| formula | functional | remark | Ec − EF at the interface [eV] |
|---|---|---|---|
| monolayer SnSe2 on Pb(100) | ML-r2SCAN+rVV10 with HSE06 band edges | this method failed a lab check | 0.06 |
| monolayer ZrNCl on Ru(10-11) | ML-r2SCAN+rVV10 with HSE06 band edges | this method failed a lab check | 0.08 |